YPO₄(100) covered by NiAl(110); ML-r²SCAN+rVV10 with HSE06 band edges; n-SBH: 3.42 eV
corundum-type In₂O₃(011̄2) covered by TiAl(101); ML-r²SCAN+rVV10 with HSE06 band edges; n-SBH: -0.66 eV
Cu3Au(111) on In2O3(01−12) (corundum structure); ML-r²SCAN+rVV10 with HSE06 band edges; n-SBH: 0.06 eV
Ta₂O₅(100) covered by Ir(001); ML-r²SCAN+rVV10 with HSE06 band edges; n-SBH: 1.53 eV
Cu(111) on HfSiO4(101) (zircon structure); ML-r²SCAN+rVV10 with HSE06 band edges; n-SBH: 3.84 eV
zinc blende-type SiC(110) covered by Re(0001); ML-r²SCAN+rVV10 with HSE06 band edges; n-SBH: 0.61 eV
CaO(110) covered by AgMg(110); ML-r²SCAN+rVV10 with HSE06 band edges; n-SBH: 1.72 eV
LaOCl(001) covered by CuZn(110); ML-r²SCAN+rVV10 with HSE06 band edges; n-SBH: 2.13 eV
ScN(001) covered by Sb(0001); ML-r²SCAN+rVV10 with HSE06 band edges; n-SBH: 0.46 eV
YTaO₄(010) covered by Pd(001); ML-r²SCAN+rVV10 with HSE06 band edges; n-SBH: 1.70 eV
MgO(001) covered by CuZn(110); ML-r²SCAN+rVV10 with HSE06 band edges; n-SBH: 3.98 eV
Sr₂TiO₄(001) covered by Ir(001); ML-r²SCAN+rVV10 with HSE06 band edges; n-SBH: 0.70 eV